Properties predicted by machine learning

ML-r²SCAN with HSE06 band edges gives the Y2Au/AlN(000-1) metal-semiconductor junction (remark: this method failed a lab check) an n-type SBH of 2.1 eV. ML-r²SCAN with HSE06 band edges predicts that the Ni3Si/ZnO(10-10) metal-semiconductor junction (remark: this method failed a lab check) has an n-type SBH of 0.0 eV. ML-r²SCAN with HSE06 band edges gives the Ti2AlN/GaP(110) metal-semiconductor junction (remark: this method failed a lab check) an n-type SBH of 0.9 eV. ML-r²SCAN with HSE06 band edges gives the W5Si3/CdTe(110) metal-semiconductor junction (remark: this method failed a lab check) an n-type SBH of 0.1 eV. ML-r²SCAN with HSE06 band edges gives the Hf/6H-SiC(0001) metal-semiconductor junction (remark: this method failed a lab check) an n-type SBH of 0.8 eV. ML-r²SCAN with HSE06 band edges predicts that the ZrOs2/InAlAs2(001) metal-semiconductor junction (remark: this method failed a lab check) has an n-type SBH of 0.5 eV. ML-r²SCAN with HSE06 band edges predicts that TaC on 3C-SiC(001) (remark: this method failed a lab check) has an n-type SBH of 0.3 eV. ML-r²SCAN with HSE06 band edges predicts that the Au3Cu/Si(100) metal-semiconductor junction, with Y segregated at the interface (remark: this method failed a lab check) has an n-type SBH of 0.4 eV. ML-r²SCAN with HSE06 band edges gives the LaGa2/GaN(10-10) metal-semiconductor junction (remark: this method failed a lab check) an n-type SBH of 1.0 eV. ML-r²SCAN with HSE06 band edges gives the NiAl/ZnO(0001) metal-semiconductor junction (remark: this method failed a lab check) an n-type SBH of -0.8 eV. ML-r²SCAN with HSE06 band edges gives NbH2 on Ge(110) (remark: this method failed a lab check) an n-type SBH of 0.5 eV. ML-r²SCAN with HSE06 band edges predicts that RuSb on 6H-SiC(000-1) (remark: this method failed a lab check) has an n-type SBH of 1.3 eV. ML-r²SCAN with HSE06 band edges predicts that the Zr5Si3/AlN(10-10) metal-semiconductor junction (remark: this method failed a lab check) has an n-type SBH of 2.4 eV. ML-r²SCAN with HSE06 band edges gives the Mo2B/Ga2AsP(110) metal-semiconductor junction (remark: this method failed a lab check) an n-type SBH of 0.9 eV. ML-r²SCAN with HSE06 band edges gives Zr3Si2 on 4H-SiC(0001) (remark: this method failed a lab check) an n-type SBH of 1.0 eV. ML-r²SCAN with HSE06 band edges predicts that YIn on ZnO(0001) (remark: this method failed a lab check) has an n-type SBH of -0.4 eV.